| crystal | space group | case | theory | remark | result |
|---|---|---|---|---|---|
| MgCd2Te3 | Cc | Zn on Mg's site | ML-r²SCAN+rVV10 with HSE06 band edges | further charges may be stable | (0/1-) acceptor level above the valence band 2.4 eV |
| glassy Si23Zr8Ge2.3O66.7 | - | - | ML-r²SCAN with HSE06's shift | a learned potential made the glass; this method failed a lab check | predicted Tauc gap 6.0 eV |
| glassy Ge–Si–O–N (30.1 at.% Ge, 7.1 at.% Si, 40.3 at.% O and 22.6 at.% N) | - | - | ML-r²SCAN+rVV10 | a learned potential made the glass | density 4.1 g/cm3 |
| ZrZnMoC2N | #166 | - | ML-r2SCAN | - | formation enthalpy -0.4 eV atom⁻¹ |
| BiMgO2F | #123 | - | ML-HSE06+D3 | - | predicted Eg 2.5 eV |
| amorphous Sc50Al37Si13 oxide | - | - | ML-r2SCAN | a learned potential made the glass | E_form -3.4 eV atom⁻¹ |
| amorphous ZrO2/Nb3Al interface, with 4.5 O/nm² at the interface | - | - | ML-r2SCAN | a learned potential made the glass; this method failed a lab check | effective workfunction Φ_eff 3.9 eV |
| AuSr6 intermetallic | #166 | (10-17) surface | ML-r2SCAN | - | energy of sulfur adsorption with the regularized-restored SCAN (r²SCAN) functional -3.4 eV |